Estimates from a network trained on simulations for known or invented materials.

amorphous 71.5HfO2·11.7La2O3·16.8SiO2 was studied in ML-r2SCAN with HSE06's shift (remark: a learned potential made the glass; this method failed a lab check), where its estimated Tauc bandgap E_g equals 5.68 eV. Within ML-r²SCAN, Ca3PtGe3 (Amm2) is found to have a formation energy of -0.81 eV/atom. Within ML-r2SCAN+rVV10, the (100) surface plane of Mg2Zn3SeS4 (Cmc21) (from the bulk band edges) is found to have an ionization energy of 6.49 eV. The (001) surface plane of MgCd2ZnTe4 (I-42m) was studied in ML-r²SCAN, where its ionization energy equals 5.55 eV. Within ML-r²SCAN, Sc3C (C2/m) is found to have an estimated electronic band gap of 0.00 eV. Within ML-r2SCAN+rVV10, amorphous 70.8Ta2O5·10.4Bi2O3·7.5Al2O3·11.3WO3 (remark: a learned potential made the glass) is found to have a modulus of elasticity in tension of 81 GPa. PuPdPtBr6Cl4 (P21) was studied in ML-HSE, where its estimated electronic band gap equals 1.55 eV. Ba2TiOF6 (Cc) was studied in ML-r2SCAN+U, where its electron effective mass equals 17.2 m0. The (111) surface of La3AgS (Pnma) was studied in ML-r²SCAN, where its vacuum work function equals 2.65 eV. The (100) surface plane of Sc3AsTe3 (I4132) was studied in ML-r2SCAN+rVV10, where its ionization energy equals 4.95 eV. Zr2Pa4N3O3 (P6mm) was studied in ML-r²SCAN, where its formation energy equals -2.26 eV/atom. the AlAs0.9375Sb0.0625/Zn0.4375Mg0.5625S heterojunction on a (001) GaAs substrate was studied in ML-HSE06 + SOC (remark: this method failed a lab check), where its ΔE_c (Zn0.4375Mg0.5625S relative to AlAs0.9375Sb0.0625) equals 0.09 eV. Within ML-r²SCAN, the (11-2) surface plane of Zn5Ge (C2/m) is found to have a vacuum work function of 4.29 eV. H_i in CdF2 (Fm-3m) was studied in ML-r2SCAN with HSE06 band edges (remark: further charges may be stable), where its (-1/0) acceptor level above the valence band equals 5.07 eV. Fm-3m CaF2(111) on Cmcm CsCuO(100) was studied in ML-r2SCAN+rVV10 with HSE06 band edges, where its ΔE_v (CaF2 relative to CsCuO) equals -5.56 eV. Within ML-r²SCAN, Y3CuO5 (P31m) is found to have an electronic part of the relative permittivity (ε_el) of 4.32. RhSiO4 (Cmmm) was studied in ML-r²SCAN, where its bulk elastic modulus equals 285 GPa. Within ML-r²SCAN, BeRuO3 (R-3) is found to have a m_h* of 3.7 m0. Within ML-HSE, the (10-11) surface plane of Al2(SeO3)3 (P63/m) (from the bulk band edges) is found to have an ionization energy of 8.03 eV. Within ML-r2SCAN+rVV10, a film of GaAs(110) on MgNb2O6(110), fit 4 (remark: this method failed a lab check) is found to have a work of interfacial separation of 0.57 J m-2. Within ML-r2SCAN with HSE06 band edges, v_Ta in Lu4Ta12O35Se (Cm) (optimal growth conditions for forming the defect) (remark: further charges may be stable) is found to have a formation energy with the Fermi level at midgap of 3.63 eV. V_Bi⁰ in Ni5SiBi (I4/mmm) (under bismuth-rich conditions) was studied in ML-r²SCAN, where its formation enthalpy equals 1.49 eV. amorphous Y73La15Zr12 oxide was studied in ML-r2SCAN+rVV10 (remark: a learned potential made the glass), where its ΔE_f equals -3.77 eV/atom. a film of Au(110) on VN(100) was studied in ML-r2SCAN+rVV10 (remark: this method failed a lab check), where its work of interfacial separation equals 1.53 J m-2. TiB2(0001)/ZnTiO3(10-14) was studied in ML-r2SCAN+rVV10 with HSE06 band edges (remark: this method failed a lab check), where its n-type Schottky barrier height equals 0.72 eV. The (113) surface plane of BaAs6B2 (P4/mmm) was studied in ML-r²SCAN, where its surface energy equals 0.35 J m-2. Within ML-r²SCAN, PrZrCl7 (Pc) is found to have a high-frequency dielectric constant ε_∞ (r2SCAN) of 3.32. Within ML-GGA-PBEsol, the (112) surface plane of LaMnSi (P4/nmm) is found to have a vacuum work function of 3.18 eV. The (001) surface plane of Ba2Si (Pnma) (from the bulk band edges) was studied in ML-HSE, where its ionization energy equals 2.02 eV. Within ML-r2SCAN+rVV10 with HSE06 band edges, A15 W(111)/cubic LaAlO3(100) (remark: this method failed a lab check) is found to have an n-type Schottky barrier height of 1.00 eV. Within ML-HSE, a-Ga0.45Al0.41Ba0.14O0.73N0.467 (remark: a learned potential made the glass) is found to have an estimated energy gap including band tails of 3.35 eV. Within ML-r2SCAN+D3, a-Ge30Si10Se60 (remark: a learned potential made the glass) is found to have an estimated E_g excluding tail states of 1.78 eV.